# Surrogate-model predictions for known or invented materials

ML-HSE06 run on Na2FeAg(BO3)2 (P2_1/c, No. 14) finished: formation energy = -1.92 eV per atom
ML-r²SCAN run on Hf2Pd2GaBi (I-42d), neutral Hf vacancy, Hf-rich finished: formation energy = 3.26 eV
an ML model of a dielectric-dependent hybrid with spin–orbit coupling run on BiInO3/SrSnO3 heterojunction, pseudomorphic on PbZrO3(001) (remark: this method failed a lab check) finished: hole barrier from the first layer into the second = 1.29 eV
ML-r2SCAN+rVV10 with HSE06 band edges run on SnPO3F (P21/c), As on O's site, in the growth that favours it most (remark: further charges may be stable) finished: formation energy with Fermi level in mid gap = 2.16 eV
ML-r²SCAN run on InB2N3 (P6_3mc, No. 186) finished: electronic permittivity by r2SCAN = 5.60
ML-r2SCAN with HSE06 band edges run on Ru2B3 on a CdZnTe2(001) substrate (remark: this method failed a lab check) finished: electron barrier = 0.69 eV
ML-r²SCAN run on Mg3Al2P4 (Pnnm) finished: static dielectric constant = 16.6
ML-r²SCAN run on amorphous FeNiTa alloy (atomic ratio Fe:Ni:Ta = 68:18:14) (remark: a learned potential made the glass) finished: density = 9.79 g/cm³
ML-r2SCAN+U run on Ca10MnV3Si2O18 (I4/mmm), at 300 K finished: isotopically pure lattice thermal conductivity = 3.7 W/(m K)
ML-r2SCAN with hybrid band edges run on InSb/a-TiO1.45N0.36 interface (remark: a learned potential made the glass; this method failed a lab check) finished: electron barrier = 1.44 eV
ML-r²SCAN run on Cu2CdGeTe3S (Cm, No. 8) finished: static dielectric constant = 15.6
ML-r²SCAN run on PdSn4 on an InAs(110) substrate finished: interface energy = 0.53 J/m²